crystal & space group & system & method & formation energy [eV] \\
\hline
Ca2Si3NiSb & P-3m1 & neutral Sb vacancy, Sb-rich & ML-r2SCAN & 1.57 \\